Neural-network predictions (not calculations):

With ML-r²SCAN shifted to the HSE06 gap, we obtain for rhombohedral Cs₂Sn(BO₃)₂ in R3̄m a n(E ⊥ c) at 589 nm of 1.75. Calculations on tetragonal ZnNiF₄ in I4₁md with ML-r²SCAN+U and HSE06 yield a max. shear d coefficient of 0.53 pC/N. With ML-r²SCAN+rVV10, we obtain for orthorhombic SnGeSe₂ in Pmc2₁ a Pugh's ductility index (B/G) of 1.44. With ML-DFT (r2SCAN), we obtain for CdIn in I41/a a Fermi velocity v_F (rms) of 10.9 ×10⁵ m/s. Calculations on triclinic CoSn₂F₆ in P1̄ with ML-r²SCAN+U+rVV10 yield a C11 of 51 GPa. With ML-r²SCAN+rVV10, we obtain for Pm-3m Ti3AlN(100) on Fd-3m Ge(100) a shortest interfacial contact distance of 2.51 angstrom. Calculations on Sr3GaP3 in P63/m with ML-r²SCAN shifted to the HSE06 gap yield an optical absorption edge at 10 μm⁻¹ (direct transitions only) of 2.20 eV. With ML-DFT (r2SCAN), we obtain for cubic ThMgAgAu in F4̄3m an estimated fundamental gap including spin–orbit effects of 0.00 eV.